Neural-network predictions for real and hypothetical materials:

ML-r²SCAN+rVV10 predicts that Ta(110) covered by K₂MgH₄(001) (remark: this method failed a lab check) has an ideal work of separation (W_sep) of 1.1 J/m².

ML-HSE06 hybrid DFT predicts that Fe on Mg's site in MgSO4 [Cmcm] (remark: further charges may be stable) has a (0/-) defect level above the top of the valence band of 6.1 eV.